- ScGa in contact with ZnO (000-1): ML-r²SCAN with HSE06 band edges (remark: this method failed a lab check) φBn -0.16 eV
- TaCr2 in contact with Si (110): ML-r²SCAN with HSE06 band edges (remark: this method failed a lab check) φBn 0.47 eV
- Cr3Si in contact with CdS (000-1): ML-r²SCAN with HSE06 band edges (remark: this method failed a lab check) φBn 0.36 eV
- NbB in contact with GaAs (110): ML-r²SCAN with HSE06 band edges (remark: this method failed a lab check) φBn 0.54 eV
- CoPt3 on c-BN(110): ML-r²SCAN with HSE06 band edges (remark: this method failed a lab check) φBn 3.14 eV
- LaIr5 in contact with AlGaN2 (000-1): ML-r²SCAN with HSE06 band edges (remark: this method failed a lab check) φBn 2.30 eV
- LaS in contact with AlN (0001): ML-r²SCAN with HSE06 band edges (remark: this method failed a lab check) φBn 0.81 eV
- Ni2In in contact with Ge (110): ML-r²SCAN with HSE06 band edges (remark: this method failed a lab check) φBn 0.59 eV
- ErPt3 on Si(111), with segregated Se: ML-r²SCAN with HSE06 band edges (remark: this method failed a lab check; 4f levels left out) φBn 0.54 eV
- Mg2Au in contact with GaN (10-10): ML-r²SCAN with HSE06 band edges (remark: this method failed a lab check) φBn 1.24 eV
- Ti2N on 3C-SiC(001): ML-r²SCAN with HSE06 band edges (remark: this method failed a lab check) φBn 0.37 eV
- Er2Pt on Si(110), with segregated Y: ML-r²SCAN with HSE06 band edges (remark: this method failed a lab check; 4f levels left out) φBn 0.43 eV
- Au3Cu in contact with H-terminated diamond (001): ML-r²SCAN with HSE06 band edges (remark: this method failed a lab check) φBn 4.91 eV
- PtZn in contact with β-Ga2O3 (001): ML-r²SCAN with HSE06 band edges (remark: this method failed a lab check) φBn 1.00 eV
- ScIn3 in contact with ZnO (10-10): ML-r²SCAN with HSE06 band edges (remark: this method failed a lab check) φBn -0.35 eV
- Pd2Ga on In2AsP(001): ML-r²SCAN with HSE06 band edges (remark: this method failed a lab check) φBn 0.05 eV
- Er5Si3 on Si(001), with segregated Ba: ML-r²SCAN with HSE06 band edges (remark: this method failed a lab check; 4f levels left out) φBn 0.22 eV
- NbPtSi on 3C-SiC(110): ML-r²SCAN with HSE06 band edges (remark: this method failed a lab check) φBn 0.60 eV
- ErAu2 in contact with ZnO (0001): ML-r²SCAN with HSE06 band edges (remark: this method failed a lab check; 4f levels left out) φBn -0.75 eV
- VB in contact with β-Ga2O3 (-201): ML-r²SCAN with HSE06 band edges (remark: this method failed a lab check) φBn -0.22 eV
- MgGa2 in contact with Si (001), with interfacial B: ML-r²SCAN with HSE06 band edges (remark: this method failed a lab check) φBn 0.47 eV
- YZn3 in contact with α-Ga2O3 (11-20): ML-r²SCAN with HSE06 band edges (remark: this method failed a lab check) φBn 0.34 eV
- NiP3 on β-Ga2O3(100): ML-r²SCAN with HSE06 band edges (remark: this method failed a lab check) φBn 1.05 eV
- HfCo2 on SiGe(110): ML-r²SCAN with HSE06 band edges (remark: this method failed a lab check) φBn 0.58 eV